Estimated by a model fitted to DFT

Calculations on the (F_{Ge}–C_{i}) defect complex in diamond-cubic Ge with ML-DFT-HSE06 (remark: shallow levels aren't counted) yield a (+1/0) donor level above the valence band of 0.5 eV.
With ML-estimated DFT-HSE06, we obtain for the (In_{Hf}–La_{Hf}) defect complex in monoclinic HfO2 (remark: shallow levels aren't counted) a (+1/0) donor level above the valence band of 0.35 eV.
Calculations on the (C_{O}–Y_{In}) defect complex in bixbyite In2O3 (Ia-3, cubic) with surrogate DFT-HSE06 (remark: shallow levels aren't counted) yield a (+4/+2) transition level above the valence band of 2.22 eV.
Calculations on the (Cl_{i}–N_{i}) defect complex in 4H-SiC with ML-DFT-HSE06 (remark: shallow levels aren't counted) yield a (+1/0) donor level above the valence band of 0.99 eV.
Calculations on a vacancy of Ga next to interstitial Ni in wurtzite GaN (P63mc) with estimated DFT-HSE06 (remark: shallow levels aren't counted) yield a (+2/+1) double donor level above the valence band of 0.11 eV.
Calculations on the (P_{Ga}–V_{Ga}) defect complex in CuAu-I ordered InGaAs2 (ordered alloy phase) with ML-estimated DFT-HSE06 (remark: shallow levels aren't counted) yield a (0/−1) acceptor level above the valence band of 0.29 eV.
With ML-DFT-HSE06, we obtain for the (Li_{In}–Sn_{In}) defect complex in monoclinic InGaZnO4 (P2/m, monoclinic) (ordered alloy phase) (remark: shallow levels aren't counted) a (+2/+1) double donor level above the valence band of 0.01 eV.
With surrogate DFT-HSE06, we obtain for Al on In's site next to Sr on In's site in zinc-blende InP (F-43m) (remark: shallow levels aren't counted) a (+1/−1) transition level above the valence band of 0.11 eV.
With surrogate DFT-HSE06, we obtain for O on C's site next to interstitial Cr in C (Fd-3m) (remark: shallow levels aren't counted) a (+1/0) donor level above the valence band of 2.48 eV.
Calculations on the (Na_{Sn}–Sn_{O}) defect complex in alpha-SnO with ML-DFT-HSE06 (remark: shallow levels aren't counted) yield a (+3/+1) transition level above the valence band of 0.58 eV.
With ML-predicted DFT-HSE06, we obtain for the (Li_{Ga}–P_{O}) defect complex in β-Ga2O3 (C2/m, monoclinic) (remark: shallow levels aren't counted) a (−2/−3) triple acceptor level above the valence band of 3.83 eV.
With surrogate DFT-HSE06, we obtain for the (Mo_{La}–Zr_{La}) defect complex in hexagonal La2O3 (remark: shallow levels aren't counted) a (−2/−3) triple acceptor level above the valence band of 4.93 eV.
With ML-predicted DFT-HSE06, we obtain for the (Sc_{Zr}–Na_{i}) defect complex in monoclinic HfZrO4 (Pc, monoclinic) (ordered alloy phase) (remark: shallow levels aren't counted) a (+1/0) donor level above the valence band of 0.54 eV.
Calculations on C on N's site next to Li on B's site in BN (F-43m) with surrogate DFT-HSE06 (remark: shallow levels aren't counted) yield a (+2/+1) double donor level above the valence band of 0.88 eV.
With surrogate DFT-HSE06, we obtain for the (S_{N}–Mn_{i}) defect complex in wurtzite AlN (P63mc, hexagonal) (remark: shallow levels aren't counted) a (+3/+2) triple donor level above the valence band of 1.31 eV.
With estimated DFT-HSE06, we obtain for Ag on Si's site next to interstitial F in diamond cubic Si (Fd-3m) (remark: shallow levels aren't counted) a (0/−1) acceptor level above the valence band of 0.84 eV.